| Crystal | Space group | System | Theory | Remark | (+1/0) defect level above the top of the valence band [eV] |
|---|---|---|---|---|---|
| NiCuSbS3 | No. 19 | Cu(Ni) center | ML-HSE06 | further charges may be stable | 0.33 |